Estimated by a model fitted to DFT

Crystal & Space group & Case & Functional & Migration barrier [eV] \\
\hline
ordered zincblende SiGe & - & interstitial Co (Co$_\text{i}$) diffusion, q=0 & surrogate hybrid DFT (HSE06) & 0.39 \\
β-Ga$_{2}$O$_{3}$ & - & V$_\text{Ga}$-mediated K$_\text{Ga}$ diffusion, q=-5 & estimated hybrid DFT (HSE06) & 2.25 \\
4H-SiC & - & interstitial Y (Y$_\text{i}$) diffusion, q=+3 & estimated hybrid DFT (HSE06) & 2.74 \\
MgO & - & interstitial Pt (Pt$_\text{i}$) diffusion, q=0 & ML-predicted DFT (r2SCAN) & 0.87 \\
CaF2 & Fm-3m & Zr migration by the vacancy mechanism, fluorite-type, on Ca's site, paired with a vacancy of Ca, charge -2 & ML-hybrid DFT (HSE06) & 2.2 \\
ZnTe & - & interstitial Lu (Lu$_\text{i}$) diffusion, q=+1 & ML-predicted hybrid DFT (HSE06) & 1.24 \\
hexagonal La$_{2}$O$_{3}$ & - & interstitial Br (Br$_\text{i}$) diffusion, q=+1 & ML-predicted DFT (r2SCAN) & 1.11 \\
HfZrO4 & Pc & P migration by the interstitial mechanism, ordered ferroelectric, charge +3 & estimated hybrid DFT (HSE06) & 1.55 \\
α-quartz SiO$_{2}$ & - & interstitial Ag (Ag$_\text{i}$) diffusion, q=+2 & ML-hybrid DFT (HSE06) & 0.17 \\
α-quartz GeO$_{2}$ & - & V$_\text{O}$-mediated C$_\text{O}$ diffusion, q=+2 & estimated DFT (r2SCAN) & 2.82 \\
corundum Al$_{2}$O$_{3}$ & - & interstitial Ag (Ag$_\text{i}$) diffusion, q=0 & ML-hybrid DFT (HSE06) & 1.27 \\
anatase TiO$_{2}$ & - & interstitial F (F$_\text{i}$) diffusion, q=+1 & ML-hybrid DFT (HSE06) & 2.04 \\
cuprite Cu$_{2}$O & - & interstitial Hf (Hf$_\text{i}$) diffusion, q=0 & ML-estimated DFT (r2SCAN) & 0.86 \\
GaN & P63mc & Mo migration by the interstitial mechanism, wurtzite, charge +4 & ML-estimated hybrid DFT (HSE06) & 1.82 \\
HfO2 & Pca21 & Cd migration by the interstitial mechanism, polar orthorhombic, charge +2 & surrogate hybrid DFT (HSE06) & 1.65 \\
InGaZnO4 & P2/m & Co migration by the interstitial mechanism, ordered crystalline, charge +1 & surrogate DFT (r2SCAN) & 0.46 \\